Estimates for ideal, clean interfaces

- Cmcm LaRh(010) on Pm-3m TiRe(110): surrogate r²SCAN+rVV10 work of separation 2.83 J/m²